Surrogate-model predictions

When a nearest-neighbor pair of Ga on the Al site and an As atom occupying a N site in wurtzite AlN is calculated with ML-estimated HSE06, the binding energy for As_N(0) + Ga_Al(0) → As_N–Ga_Al(0) is 0.14 eV.
We ran ML-predicted HSE06 on Al on the Ga site paired with As in place of one P atom in cubic GaP and found that its energy released by the reaction Al_Ga(0) + As_P(0) → Al_Ga–As_P(0) is -0.01 eV.
When vacancy-mediated Sr_Y (V_Y partner) in charge state -4 in YOF (rhombohedral) is calculated with ML-r2SCAN, the migration energy is 3.01 eV.
When one Mo atom in place of a host Ga atom and a single Ga vacancy on neighbouring sites in zinc-blende GaAs is calculated with surrogate HSE06, the binding energy with the Fermi level at mid-gap is 1.24 eV.
When P occupying one O site with one Mg atom in place of a host Ce atom as its nearest neighbour in ceria (CeO2) [Fm-3m] is calculated with ML-predicted HSE06, the reaction energy gain for Mg_Ce(-2) + P_O(+3) → Mg_Ce–P_O(+1) is 2.59 eV.
When Si on O's site next to interstitial F in bixbyite In2O3 is calculated with estimated HSE06, the binding energy with pair and constituents neutral is 2.28 eV.
When C on N's site next to Si on B's site in c-BN is calculated with ML-predicted HSE06, the binding energy for E_F pinned at mid-gap is 1.02 eV.
We ran estimated HSE06 on Cl on O's site next to interstitial Fe in Cu2O [Pn-3m] and found that its binding energy (Fermi level at mid-gap) is 0.35 eV.
When mobile interstitial Ru carrying total charge +1 in TiO2 (rutile) is calculated with ML-estimated r2SCAN, the migration barrier is 1.5 eV.
When S occupying one O site as a nearest neighbour of the F-on-O substitution in α-Al2O3 is calculated with estimated HSE06, the binding energy (positive if they attract) (between neutral defects) is 0.54 eV.
We ran estimated HSE06 on Ti on the Ga sublattice paired with P occupying one N site at nearest-neighbour distance in wurtzite GaN (remark: shallow levels aren't counted) and found that its thermodynamic +1/0 level above the valence band is 2.75 eV.
When the As_Si-Cu_i complex in silicon is calculated with ML-predicted HSE06, the binding energy (positive if they attract) (Fermi level at the conduction band's bottom) is 0.43 eV.
When a nearest-neighbor pair of scandium on the gallium site and chlorine in place of one oxygen atom in β-Ga2O3 is calculated with estimated HSE06, the reaction energy gain for Cl_O(+1) + Sc_Ga(0) → Cl_O–Sc_Ga(+1) is -0.13 eV.
We ran ML-predicted HSE06 on the Be_i-Cu_i complex in monoclinic ZrO2 and found that its pair binding energy for a Fermi level at mid-gap is -0.03 eV.
When the complex formed by vanadium in an interstitial position and Li in an interstitial position in m-HfO2 is calculated with estimated hybrid DFT (HSE06), the E_bind for Li_i[1+] + vanadium_i[2+] -> (Li_i–vanadium_i)[3+] (energy cost of separating the pair) is -0.31 eV.
When a Sn atom occupying a Si site beside a Cl atom occupying a C site in 4H-SiC is calculated with surrogate HSE06 (remark: shallow levels aren't counted), the position of the +1/0 level above the VBM is 2.57 eV.
We ran ML-predicted HSE06 on a complex of an Ag atom occupying a Ga site and interstitial O in crystalline InGaZnO4, with Ga and Zn ordered in rows and found that its binding energy for Ag_Ga(-1) + O_i(0) → Ag_Ga–O_i(-1) is 0.65 eV.
We ran surrogate HSE06 on iron on the tin site paired with indium replacing a tin atom in litharge-type SnO and found that its binding energy associated with Fe_Sn(+1) + In_Sn(-1) + h⁺ → Fe_Sn–In_Sn(+1) is 0.32 eV.
We ran ML-estimated HSE06 on a Mo_Zn substitution paired with sulfur on the oxygen site in wurtzite ZnO and found that its association energy for Mo_Zn(+3) + S_O(0) → Mo_Zn–S_O(+3) is -0.1 eV.
We ran ML-HSE06 on N on Ge's site next to interstitial Ni in diamond-cubic Ge [Fd-3m] (remark: shallow levels aren't counted) and found that its ε(+1/-1) above the valence band maximum is 0.15 eV.
When Sc substituting for Si and substitutional F on the O site on neighbouring sites in α-quartz SiO2 is calculated with estimated HSE06 (remark: shallow levels aren't counted), the transition level above valence band (0/-2) is 6.56 eV.
We ran ML-estimated HSE06 on the 1NN complex of a single C interstitial with Fe occupying one Si site in β-Si3N4 [P63/m] and found that its reaction energy gain for Fe_Si(-1) + C_i(+1) → Fe_Si–C_i(0) is 1.75 eV.
We ran ML-estimated HSE06 on interstitial Ni beside P on the Ge site in zinc-blende SiGe (an ordered alloy) (remark: shallow levels aren't counted) and found that its transition level above valence band (0/-1) is 1.1 eV.
We ran surrogate HSE06 on an In_Zr substitution paired with Ta substituting for Hf in Hf0.5Zr0.5O2 in hafnia's polar orthorhombic form, with Hf and Zr in alternate (001) planes and found that its binding energy of the complex formed via In_Zr(0) + Ta_Hf(+1) → In_Zr–Ta_Hf(+1) is 0.11 eV.